Estimates for ideal, clean interfaces

aluminum carbide (0001) with a HfRu(111) overlayer | ML-predicted r2SCAN+rVV10 (remark: this method failed a lab check: work of separation) | ideal work of separation (W_sep) 2.6 J/m²
Ir₃Ge₇(100) with a TiGa₃(001) overlayer | ML-predicted r2SCAN+rVV10 | ideal work of separation (W_sep) 2.7 J/m²
sodium sulfide (111) with a Sc₅Si₃(101̄0) overlayer | ML-predicted r2SCAN+rVV10 (remark: this method failed a lab check: work of separation) | ideal work of separation (W_sep) 0.9 J/m²
LaZn(111) with an aluminum(100) overlayer | ML-predicted r2SCAN+rVV10 | ideal work of separation (W_sep) 2.2 J/m²
trinickel silicide (100) with a trimolybdenum silicide (100) overlayer | ML-predicted r2SCAN+rVV10 | ideal work of separation (W_sep) 5.4 J/m²
cobalt monosilicide (110) with a LuRh₂(110) overlayer | ML-predicted r2SCAN+rVV10 | ideal work of separation (W_sep) 4.1 J/m²
tantalum diarsenide (101̄) with a La₂BiO₂(101) overlayer | ML-predicted r2SCAN+rVV10 | ideal work of separation (W_sep) 1.1 J/m²
MgSe₂(110) with a lead telluride (110) overlayer | ML-predicted r2SCAN+rVV10 | ideal work of separation (W_sep) 0.8 J/m²
I41md TaP(101) on I4/mcm Nb5Ge3(211) | ML-predicted r2SCAN+rVV10 | ideal work of separation (W_sep) 3.3 J/m²
film of beryllium(0001) on C49-structured hafnium disilicide (101) | ML-predicted r2SCAN+rVV10 (remark: this method has passed no lab check, and failed one on pairs that react) | separation work 2.2 J/m²
silicon disulfide (110) with a LaCuO₃(101̄4) overlayer | ML-predicted r2SCAN+rVV10 (remark: this method failed a lab check: work of separation) | ideal work of separation (W_sep) 0.2 J/m²
manganese telluride (0001) with a terbium nitride (100) overlayer | ML-predicted r2SCAN+rVV10 | ideal work of separation (W_sep) 0.5 J/m²